According to ML-HSE, triclinic As2 Fe4 O11 (110) (P-1) (from the bulk band edges) has an ionization potential of 8.46 eV.
At the ML-r2SCAN with HSE06 band edges level, a film of Zr2Cu on AlN(000-1) (remark: this method failed a lab check) shows an electron barrier of 1.18 eV.
According to ML-r2SCAN+rVV10, the MgCO3(10−14)–Na(110) interface (remark: this method failed a lab check) has a work of separation of 0.32 J/m².
At the ML-HSE level, Mo on Sb's site in Al2Ga2HgSb4Te (C2/m) (remark: further charges may be stable) shows a transition level above valence band (+1/0) of 0.06 eV.
According to ML-r2SCAN+rVV10, cubic Bi5 In4 S3 (Fm-3m) has a formation energy of -0.21 eV per atom.
At the ML-r²SCAN level, glassy Zr0.7Al0.24Ba0.06O1.82 (remark: a learned potential made the glass) shows a static dielectric constant of 19.3.
According to ML-r²SCAN, the Bi_Cu–Cu_Bi double antisite in hexagonal Bi2 Cu1 Zr6 (P-62m) (charge: 0) has an energy to exchange two nearby atoms of 1.55 eV.
At the ML-r²SCAN level, orthorhombic Ga1 N1 Ti3 (010) (Cmcm) shows a surface energy of 2.32 J/m².
At the ML-r2SCAN+U level, rhombohedral Co1 Ga2 O6 Ti1 (R3) shows a bulk modulus of 209 GPa.
At the ML-HSE06, on the structure from r2SCAN+U level, BaTm6Ge7O24 (P21/m) shows an electronic permittivity in HSE06 of 3.18.
At the ML-r2SCAN+rVV10 with HSE06 band edges level, monolayer PdSe2 on Ga(010) (remark: this method failed a lab check) shows an electron barrier of 0.93 eV.
According to ML-r2SCAN+rVV10 with HSE06 band edges, Fm-3m HfO2(111) on R-3m Bi2Te3(0001) has a valence offset (film less substrate) of -2.35 eV.
According to ML-r2SCAN and r2SCAN+rVV10, triclinic C13H19F2NO5 (P-1) has a static dielectric constant of 3.66.
At the ML-r2SCAN+rVV10 with HSE06 band edges level, Lu2Ti2O7(110) [Fd-3m] contacted by NbTe2(20-1) [C2/m] (remark: this method failed a lab check) shows an electron barrier of 1.91 eV.
According to ML-HSE06 + spin-orbit coupling, InAs0.875Sb0.125/In0.0625Al0.9375As0.75Sb0.25 on InAs0.5625P0.4375(001) (remark: this method failed a lab check) has an electron barrier from the first layer into the second of 0.96 eV.
According to ML-r²SCAN, hexagonal Al1 Pt1 Zr1 (P-62m) has an estimated band gap of 0.00 eV.
At the ML-r²SCAN level, a film of V on O-terminated diamond(001) shows an interface energy of -5.25 J/m².
At the ML-r2SCAN with HSE06 band edges level, O on P's site in CaGe2P2 (P42mc) (remark: further charges may be stable) shows a transition level above valence band (+1/0) of 0.55 eV.
According to ML-r2SCAN+rVV10 with HSE06 band edges, YPtSb(110) [F-43m] contacted by NbN(10-10) [P-6m2], coincidence cell 3 (remark: this method failed a lab check) has an electron barrier of 0.62 eV.
At the ML-r2SCAN with hybrid band edges level, the Ge–amorphous LaScO3 interface (remark: a learned potential made the glass; this method failed a lab check) shows an electron barrier of 2.79 eV.
According to an ML model of the study of a defect (r2SCAN+rVV10, against HSE06's band edges), Ga on Cd's site in CdS (P63mc) (remark: further charges may be stable) has a defect's formation energy in mid-gap, under the growth that favours it of -0.57 eV.
At the ML-r2SCAN+rVV10 with HSE06 band edges level, NaCl(100) [Fm-3m]/RbHoSe2(0001) [R-3m] (remark: 4f levels left out) shows a valence offset (film less substrate) of -5.35 eV.
According to ML-r²SCAN, monoclinic As2 Cr1 (110) (C2/m) has a work function of 4.99 eV.
According to ML-HSE06 on a learned potential's paths, Al migration by the vacancy mechanism in AlNbO4 (Pbcn) (charge: 3, path: the easiest) has a migration barrier of 1.75 eV.